Surrogate-model predictions

ML-HSE06 gives the Y_Hf substitutional defect and P occupying one O site on neighbouring sites in monoclinic HfO2 (P21/c) (remark: shallow levels aren't counted) a +1/0 level relative to the VBM of 2.64 eV.